ML estimates for real and hypothetical materials (not calculations)

With ML-GW (G0W0 from r²SCAN), we obtain for Nb2ZrNa2BaSe4O17 (space group P-1, no. 2) a predicted bandgap energy of 5.3 eV.
With ML-HSE06, we obtain for Cs2NiF5 (space group P4/mmm) a predicted bandgap energy of 3.7 eV.
With ML-HSE06, we obtain for CaSnSb2WSe2F2 (space group R3m, no. 160) a predicted bandgap energy of 0.5 eV.
Calculations on Cr3MgS4 (space group C2/c, no. 15) with ML-GW (G0W0 from r²SCAN) yield a predicted bandgap energy of 1.3 eV.
Calculations on PtAgSr3O6 (space group R-3c, no. 167) with ML-HSE06 yield a predicted bandgap energy of 0.0 eV.
Calculations on Bi2Cs4O5 (space group Cm, no. 8) with ML-HSE06 yield a predicted bandgap energy of 3.9 eV.
With ML-PBE0, we obtain for RuHf3Ca24O32 (space group Pm-3m, no. 221) a predicted bandgap energy of 3.2 eV.
With ML-HSE06, we obtain for AgCdSbSe4 (space group I-4) a predicted bandgap energy of 1.4 eV.
With ML-HSE06, we obtain for AlCa2AgF8 (space group C2/m, no. 12) a predicted bandgap energy of 5.0 eV.
Calculations on Rb2LiYbF6 (space group Fm-3m) with ML-HSE06 yield a predicted bandgap energy of 6.3 eV.
Calculations on RhSiSe (space group P21/c, no. 14) with ML-G0W0 with spin-orbit coupling yield a predicted bandgap energy of 1.0 eV.
With ML-HSE06+D3, we obtain for TaYS4 (space group C2/c, no. 15) a predicted bandgap energy of 2.2 eV.
Calculations on HfNa2Ge2Sb6Te14 (space group R-3m, no. 166) with ML-HSE06 yield a predicted bandgap energy of 0.8 eV.
Calculations on GaBe2AgTe4 (space group I-42m, no. 121) with ML-HSE06+D3 yield a predicted bandgap energy of 1.8 eV.
Calculations on NaPbB5O9 (space group P21/c) with ML-DD-RSH-CAM with r²SCAN's spin-orbit coupling yield a predicted bandgap energy of 7.5 eV.
With ML-HSE06, we obtain for CaSr2Sb2 (space group P21/c, no. 14) a predicted bandgap energy of 1.9 eV.